Machine-learning estimates for known or invented materials (not simulated directly).

At the ML-r²SCAN+rVV10 with HSE06 band edges level, tetragonal BaO2(110) covered by tetragonal MoO2(100) (remark: this method failed a lab check) shows an electron barrier of 2.85 eV.
At the ML-r²SCAN+rVV10 with HSE06 band edges level, β-Li3Sb(100) covered by cubic HfN(100) (remark: this method failed a lab check) shows an electron barrier of 0.29 eV.
At the ML-r²SCAN+rVV10 with HSE06 band edges level, half-Heusler YNiSb(110) covered by hexagonal Ti(0001) (remark: this method failed a lab check) shows an electron barrier of 0.11 eV.
According to ML-r²SCAN+rVV10 with HSE06 band edges, t-ZrO2(100) covered by tetragonal Ta2B(101), coincidence cell 2 (remark: this method failed a lab check) has an electron barrier of 1.47 eV.
According to ML-r²SCAN+rVV10 with HSE06 band edges, orthorhombic K2Se3(110) covered by cubic PrB6(111) (remark: this method failed a lab check; 4f levels left out) has an electron barrier of 0.51 eV.
According to ML-r²SCAN+rVV10 with HSE06 band edges, trigonal Te(10-10) covered by tetragonal SrGa4(112), coincidence cell 2 (remark: this method failed a lab check) has an electron barrier of 0.26 eV.
According to ML-r²SCAN+rVV10 with HSE06 band edges, cubic BaSnO3(100) covered by tetragonal CuAl2(101) (remark: this method failed a lab check) has an electron barrier of -0.63 eV.
According to ML-r²SCAN+rVV10 with HSE06 band edges, orthorhombic CaCl2(010) covered by face-centered cubic Au(100) (remark: this method failed a lab check) has an electron barrier of 3.62 eV.
At the ML-r²SCAN+rVV10 with HSE06 band edges level, rhombohedral InGaZnO4(11-20) covered by orthorhombic NbB(010) (remark: this method failed a lab check) shows an electron barrier of -0.08 eV.
At the ML-r²SCAN+rVV10 with HSE06 band edges level, 3R-CuCrO2(1-102) covered by fcc Cu(111) (remark: this method failed a lab check) shows an electron barrier of 1.75 eV.
At the ML-r²SCAN+rVV10 with HSE06 band edges level, Pmmn TaNi3(010) on P212121 Ag2SiO3(011) (remark: this method failed a lab check) shows an electron barrier of 0.28 eV.
According to ML-r²SCAN+rVV10 with HSE06 band edges, rhombohedral CuAlO2(01-12) covered by hexagonal TaB2(0001) (remark: this method failed a lab check) has an electron barrier of 1.46 eV.
According to ML-r²SCAN+rVV10 with HSE06 band edges, Pm-3m TmIn3(100) on P63mc GaN(0001)B, fit 3 (remark: this method failed a lab check; 4f levels left out) has an electron barrier of 0.75 eV.
According to ML-r²SCAN+rVV10 with HSE06 band edges, P63/mmc V2AlC(0001) on F-43m VFeSb(110) (remark: this method failed a lab check) has an electron barrier of 0.59 eV.
According to ML-r²SCAN+rVV10 with HSE06 band edges, rhombohedral MgPSe3(0001) covered by tetragonal ZrAl3(001) (remark: this method failed a lab check) has an electron barrier of 1.48 eV.
At the ML-r²SCAN+rVV10 with HSE06 band edges level, orthorhombic ScAlN2(110) [wurtzite (10-10)] covered by monoclinic Pt3Si(10-1) (remark: this method failed a lab check) shows an electron barrier of 2.37 eV.
According to ML-r²SCAN+rVV10 with HSE06 band edges, cubic AlSb(110) covered by rhombohedral Pt3Te4(0001) (remark: this method failed a lab check) has an electron barrier of 1.03 eV.
At the ML-r²SCAN+rVV10 with HSE06 band edges level, cubic MnS(100) covered by hexagonal Hf(10-10) (remark: this method failed a lab check) shows an electron barrier of 1.12 eV.
According to ML-r²SCAN+rVV10 with HSE06 band edges, Ibam Ti6Ge5(010) on P63mc GaN(0001)A (remark: this method failed a lab check) has an electron barrier of 1.02 eV.
According to ML-r²SCAN+rVV10 with HSE06 band edges, orthorhombic FeSe2(001) covered by cubic PrH2(111) (remark: this method failed a lab check; 4f levels left out) has an electron barrier of 1.11 eV.
According to ML-r²SCAN+rVV10 with HSE06 band edges, HfO2(010) (Pbca) covered by cubic SrMg(111), coincidence cell 2 (remark: this method failed a lab check) has an electron barrier of 1.01 eV.
At the ML-r²SCAN+rVV10 with HSE06 band edges level, chalcopyrite AgAlTe2(110) covered by face-centered cubic Au(100) (remark: this method failed a lab check) shows an electron barrier of 1.15 eV.
According to ML-r²SCAN+rVV10 with HSE06 band edges, I4/mcm CuAl2(101) on Fm-3m Li2Te(111) (remark: this method failed a lab check) has an electron barrier of 1.55 eV.
According to ML-r²SCAN+rVV10 with HSE06 band edges, orthorhombic perovskite GdGaO3(110) covered by cubic LaRh2(111) (remark: this method failed a lab check; 4f levels left out) has an electron barrier of 2.20 eV.